Surrogate-model predictions

cubic SrF2 (110) with a cubic ScPt3 (100) overlayer by surrogate r²SCAN+rVV10 (remark: this method failed a lab check: work of separation) => interfacial work of separation 1.13 J/m^2
tetragonal Ba3TiS5 (001) with a tetragonal AuI (001) overlayer by surrogate r²SCAN+rVV10 => interfacial work of separation 0.39 J/m^2
trigonal MgCl2 (0001) with an orthorhombic Pd3B (001) overlayer by surrogate r²SCAN+rVV10 (remark: this method failed a lab check: work of separation) => interfacial work of separation 0.3 J/m^2
face-centered cubic Al (111) with an antifluorite Rh2P (111) overlayer by surrogate r²SCAN+rVV10 => interfacial work of separation 3.02 J/m^2
face-centered cubic Pd (111) with a cubic TmMg (100) overlayer by surrogate r²SCAN+rVV10 => interfacial work of separation 4.51 J/m^2
tetragonal HfSiS (001) with a face-centered cubic Al (111) overlayer by surrogate r²SCAN+rVV10 => interfacial work of separation 0.6 J/m^2
I4/mcm Zr2Si(001) on F-43m YNiBi(100) by surrogate r²SCAN+rVV10 (remark: this method failed a lab check: work of separation) => interfacial work of separation 2.68 J/m^2
Pm-3m NdB6(111) on Fm-3m Ag(110) by surrogate r²SCAN+rVV10 => interfacial work of separation 1.41 J/m^2
orthorhombic Ba2In2O5 (100) with a rhombohedral Ca2PI (10-14) overlayer by surrogate r²SCAN+rVV10 => interfacial work of separation 1.08 J/m^2
cubic TmMg (110) with a tetragonal MoO2 (100) overlayer by surrogate r²SCAN+rVV10 => interfacial work of separation 3.63 J/m^2
hexagonal YCuO2 (10-10) with an orthorhombic AuSn4 (001) overlayer by surrogate r²SCAN+rVV10 (remark: this method failed a lab check: work of separation) => interfacial work of separation 0.64 J/m^2
cubic La2Hf2O7 (110) with a cubic Laves phase PrMg2 (110) overlayer by surrogate r²SCAN+rVV10 (remark: this method failed a lab check: work of separation) => interfacial work of separation 1.06 J/m^2